ML-DFT-r2SCAN predicts that a-Si–B–O–N (31 at.% Si, 7.3 at.% B, 39.5 at.% O and 22.2 at.% N) (remark: a learned potential made the glass) has a static dielectric constant of 5.01.
ML-DFT-r2SCAN predicts that amorphous SiO2/HfO2 with an oxide layer of 75% Ra and 25% Ti (remark: a learned potential made the glass; this method failed a lab check; the HfO2 is largely crystalline) has a threshold shift of -0.930 V.
ML-r²SCAN+rVV10 with HSE06 band edges gives a P-31c Ti6O(0001)/Fd-3m C(110) Schottky contact (remark: this method failed a lab check) an electron barrier of 4.42 eV.
ML-r²SCAN with hybrid band edges gives Zr0.7Bi0.3O1.85 on top of GaN (remark: a learned potential made the glass; this method failed a lab check) an electron barrier of 0.83 eV.
ML-DFT-r2SCAN gives crystalline Ti3Mo on amorphous Al2O3 with 4.5 O/nm² between them (remark: a learned potential made the glass; this method failed a lab check) an effective work function of 3.77 eV.
an ML model of a dielectric-dependent hybrid with spin–orbit coupling predicts that AgTaO3/K0.5Ag0.5NbO3 on BaSn0.5Ge0.5O3(001) (remark: this method failed a lab check) has an electron barrier from the first layer into the second of -0.72 eV.
ML-r²SCAN+U predicts that In3NiO6 in Pa-3 has an energy of formation of -1.62 eV/atom.
ML-DFT-r2SCAN gives Al3Fe2N10Ti5 (11-20) in P3m1 a surface energy of 2.20 J/m2.